rhombohedral As17HgLi7Mg3Si9 in R3m, #160 | ML-HSE06 hybrid DFT | predicted band gap: 0.77 eV
Ba2PdF6 in Cmce | ML-r2SCAN meta-GGA | static dielectric constant: 7.2
monoclinic LaNdO4Rb2 in P2/m, #10 | ML-r2SCAN meta-GGA | electron effective mass: 0.67 electron masses
orthorhombic Al2CO (aluminium monoxycarbide) in Pna2_1, #33, substitutional Ca impurity at the Al site (CaAl) | ML-r2SCAN with HSE06 band edges (remark: further charges may be stable) | transition level above valence band (0/-1): 1.43 eV
amorphous Si35In32W28Ga5 oxide | ML-r2SCAN+rVV10 (remark: a learned potential made the glass) | density: 4.94 g/cm³
a-Si0.54Ca0.36Y0.1O0.828N0.508 | ML-r2SCAN with HSE06's shift (remark: a learned potential made the glass; this method failed a lab check) | predicted Tauc gap: 4.80 eV
monoclinic Au2BaS4Sn in P2_1/c, #14 | ML-HSE06 hybrid DFT | electronic permittivity: 5.81
In2Ge2O7 (010) with a Pd2Si (10-10) overlayer | ML-r2SCAN+rVV10 (remark: this method failed a lab check) | work of separation: 1.91 J/m²
amorphous Ti81Ge12Nb7 oxide | ML-r2SCAN+rVV10 (remark: a learned potential made the glass) | formation energy: -3.07 eV/atom
amorphous 27.7Y2O3–26.2Al2O3–46.2TiO2 (mol%) | ML-r2SCAN meta-GGA (remark: a learned potential made the glass) | formation energy: -3.32 eV/atom
amorphous Zr83Si13Zn4 oxynitride with 34% N | ML-r2SCAN+rVV10 (remark: a learned potential made the glass) | density: 5.27 g/cm³
tetragonal CaO4Sb in I4_1/a, #88, neutral Ca monovacancy (VCa), Ca-rich | ML-r2SCAN meta-GGA | formation energy: 11.33 eV
tetragonal BiF7NaSc in I4_1/a, #88, Bi_Na–Na_Bi double antisite, charge: 0 | ML-r2SCAN meta-GGA | energy to exchange two nearby atoms: 1.04 eV
film of Ca (001) on X1 oxyorthosilicate-type La2SiO5 (100) | ML-r2SCAN+rVV10 with HSE06 band edges | electron barrier: 1.20 eV
ZnF2 (110) with a Zr2Ni (101) overlayer | ML-r2SCAN+rVV10 (remark: this method failed a lab check) | work of separation: 2.02 J/m²
Sc2In2MoWO12 in P1 | ML-r2SCAN meta-GGA | hole mass: 4.3 m_e
CuAl2 (110) with a Sr2B2O5 (101) overlayer | ML-r2SCAN+rVV10 (remark: this method failed a lab check) | work of separation: 1.11 J/m²
crystalline Ag3TiN4 on amorphous HfO2 with 7 O/nm² between them | ML-r2SCAN meta-GGA (remark: a learned potential made the glass; this method failed a lab check) | effective work function: 5.26 eV
Fm-3m NaF(100) on P3221 SiO2(10-11), fit 2 | ML-r2SCAN+rVV10 (remark: this method failed a lab check) | work of separation: 1.27 J/m²
(001) tetragonal AgF4Na surface in I4/mcm, #140, from the bulk band edges | ML-HSE06 hybrid DFT | ionization energy: 9.51 eV
Y2AlTc in P21/m | ML-r2SCAN meta-GGA | plasma frequency: 2.62 eV
Sn2P2S6 in P21/c, As on S's site | ML-r2SCAN+rVV10 with HSE06 band edges (remark: further charges may be stable) | transition level above valence band (0/-1): 0.70 eV
rhombohedral GeMg2O8Si2 in R-3m, #166 | ML-r2SCAN+rVV10 (remark: without LO-TO splitting) | highest zone-center phonon: 1033 cm⁻¹
rhombohedral Co12Ge3Rh2Se16Zr6 in R-3m, #166 | ML-DFT (PBEsol) | phonon-limited resistivity at 300 K: 99 μΩ cm